Estimates for ideal, clean interfaces

film of MoGe2(100) on WN(0001)
functional: surrogate r2SCAN+rVV10
work of separation W_sep: 4.4 J/m²

film of Gd2BiO2(001) on Ti5Se4(100)
functional: surrogate r2SCAN+rVV10
work of separation W_sep: 1.5 J/m²

film of MgPd(100) on TiSi2(021) [Cmcm]
functional: surrogate r2SCAN+rVV10
work of separation W_sep: 3.3 J/m²

Fm-3m VN(100) on I4/mmm Pt2Si(112)
functional: surrogate r2SCAN+rVV10
work of separation W_sep: 1.6 J/m²